Estimates, from a fitted model

# ML-estimated band-gap energy [eV]; ML-estimated static relative permittivity; ML-estimated total thermal conductivity [W m⁻¹ K⁻¹]; ML-estimated average volume per atom [Å³]; ML-estimated melting point T_m [K]
HgS₀.₈₅Se₀.₁₅: 1.06 20 0.62 25 993
CuTa2O6: 2.59 28 4.89 11.4 2016
RbTmSe2: 3.19 11 2.29 29 1721
GaCd2CuS4: 2.06 9 3.66 22 1429
gadolinium rhodium oxide GdRhO₃: 1.74 16 4.78 11.6 2019
zinc indium gallium selenide ZnIn₀.₅Ga₁.₅Se₄: 2.30 10 2.39 25 1327
hexagonal W₀.₉₈S₀.₀₂O₂ (P6₃/mmc): 1.12 18 15.8 10.9 2051
monoclinic strontium calcium osmium oxide Sr₃CaOsO₆ (C2/c): 0.82 13 2.32 14.3 1883
K2Zn(GeSe3)2: 2.17 9 0.83 28 901
BaCr₂Se₄Si: 1.48 12 1.27 25 1457
Zn2GeSe3.4S0.6: 2.21 10 2.05 24 1230
sodium titanium oxide Na₀.₂₆Ti₀.₇₄O₂: 3.17 19 2.67 12.1 1481
Ag₀.₉Rb₀.₁SmHfSe₄: 1.30 21 0.83 26 1537
Sn4SeBr6 (Imm2): 2.46 34 0.491 30 598
Sr2ZnBr2O2: 3.55 11 1.83 20 1270
potassium erbium copper sulfide KEr₂Cu₃S₅: 2.25 13 1.28 20 1439
HgNa₂S₈Sb₄: 1.85 38 0.73 25 767
As₅Ba₂Cd₅SbSr₂: 0.63 20 1.02 28 1370
praseodymium orthotantalate (PrTaO₄): 4.40 22 2.54 13.4 2146
cesium titanium bromide CsTiBr₄: 1.95 6.8 0.53 34 826
Zn0.81Hg0.19S: 2.51 10 2.17 21 1562
CuPSe₃: 1.67 10 1.69 23 781
Ag0.88Ga0.815Si0.17Sb1.8As0.2: 0.47 25 1.10 26 775
Eu2Fe2O5: 1.72 20 4.37 12.4 1855
gadolinium ruthenium sulfide Gd₀.₇Ru₀.₃S₁.₉₅: 1.06 17 2.54 20 1569
manganese cadmium sulfide Mn₀.₈₅Cd₀.₁₅S: 2.60 12 2.61 20 1497
Ag₄CdCoS₈Si₂: 2.15 9 0.417 21 1137
lithium tin chromium oxide Li₂SnCrO₆: 2.29 11 3.46 11.4 1076
neodymium indium gallium antimonide Nd₃In₄Ga₃Sb₁₀: 0.26 24 4.42 28 1003
NaCaAs: 1.45 14 2.60 25 1462
Ce₂Ga₂Na₄O₁₀Ti: 2.99 17 1.84 13.1 1626
thallium bismuth selenide TlBiSe₃: 0.66 57 0.50 28 802